Estimates for ideal, clean interfaces

Calculations on the orthorhombic ZnSiN2 (010)/rhombohedral InF3 (10-14) interface with surrogate r²SCAN+rVV10 yield a work of separation of 2.48 J/m².

Calculations on the orthorhombic TaIrTe4 (001)/orthorhombic Zr3AlN (001) interface with surrogate r²SCAN+rVV10 yield a work of separation of 1.49 J/m².

With surrogate r²SCAN+rVV10, we obtain for Fm-3m Au(110) on Pnma BiF3(101) (remark: this method failed a lab check: work of separation) a work of separation of 0.49 J/m².

Calculations on the hexagonal AlB2 (0001)/cubic Ir (110) interface with surrogate r²SCAN+rVV10 yield a work of separation of 5.85 J/m².

Calculations on the monoclinic NbTe2 (20-1)/rhombohedral YOF (0001) interface with surrogate r²SCAN+rVV10 (remark: this method failed a lab check: work of separation) yield a work of separation of 0.38 J/m².

Calculations on Pm-3m HoMg(100) on Fm-3m BaO(100) with surrogate r²SCAN+rVV10 (remark: this method failed a lab check: work of separation) yield a work of separation of 1.74 J/m².

With surrogate r²SCAN+rVV10, we obtain for P63/mcm Y5Si3(10-10) on Pbca ZnSb(010) (remark: this method failed a lab check: work of separation) a work of separation of 2.31 J/m².

Calculations on the rhombohedral NiS (10-11)/cubic BeTe (110) interface with surrogate r²SCAN+rVV10 (remark: this method failed a lab check: work of separation) yield a work of separation of 0.59 J/m².

Calculations on the cubic BaMoO3 (100)/cubic KF (100) interface with surrogate r²SCAN+rVV10 (remark: this method failed a lab check: work of separation) yield a work of separation of 1.02 J/m².

Calculations on the cubic Ti3AlN (110)/monoclinic Cu6Sn5 (001) interface with surrogate r²SCAN+rVV10 yield a work of separation of 3.38 J/m².

Calculations on the cubic AlSb (110)/orthorhombic SrY2O4 (100) interface with surrogate r²SCAN+rVV10 yield a work of separation of 0.93 J/m².

Calculations on the tetragonal CuPN2 (101)/orthorhombic GeSe (100) interface with surrogate r²SCAN+rVV10 yield a work of separation of 0.97 J/m².

Calculations on the hexagonal Zn (0001)/W (111) (Pm-3n) interface with surrogate r²SCAN+rVV10 yield a work of separation of 3.89 J/m².

Calculations on the orthorhombic Cr3C (001)/tetragonal MoSi2 (001) interface with surrogate r²SCAN+rVV10 yield a work of separation of 4.79 J/m².

With surrogate r²SCAN+rVV10, we obtain for the tetragonal Gd2BiO2 (101)/cubic ThN (100) interface a work of separation of 1.65 J/m².

With surrogate r²SCAN+rVV10, we obtain for the corundum-structured Al2O3 (01−12)–Au (111) interface (remark: this method failed a lab check: a work of adhesion's change between two substrates) a work of separation of 0.85 J/m².

With surrogate r²SCAN+rVV10, we obtain for the tetragonal SrHBr (001)/tetragonal BaHfN2 (001) interface a work of separation of 0.42 J/m².

Calculations on the hexagonal Nb4AlC3 (0001)/cubic NaCl (100) interface with surrogate r²SCAN+rVV10 (remark: this method failed a lab check: work of separation) yield a work of separation of 0.37 J/m².

Calculations on P4/mmm CuAu(001) on F-43m CuCl(110) with surrogate r²SCAN+rVV10 (remark: this method failed a lab check: work of separation) yield a work of separation of 1.53 J/m².

Calculations on Y(0001) on Al2O3(01−12) (corundum structure) with surrogate r²SCAN+rVV10 (remark: this method failed a lab check: a work of adhesion's change between two substrates) yield a work of separation of 1.82 J/m².

Calculations on the hexagonal MoP (10-11)/orthorhombic Cu3Sn (001) interface with surrogate r²SCAN+rVV10 yield a work of separation of 2.57 J/m².

With surrogate r²SCAN+rVV10, we obtain for the tetragonal RuO2 (100)/cubic Dy2O3 (110) interface (remark: this method failed a lab check: work of separation) a work of separation of 1.54 J/m².

With surrogate r²SCAN+rVV10, we obtain for the rhombohedral LaCuO3 (11-20)/trigonal SrMg2N2 (0001) interface (remark: this method failed a lab check: work of separation) a work of separation of 1.83 J/m².

With surrogate r²SCAN+rVV10, we obtain for R-3m Ti8C5(0001) on P-3m1 SnS2(0001) (remark: this method failed a lab check: work of separation) a work of separation of 3.98 J/m².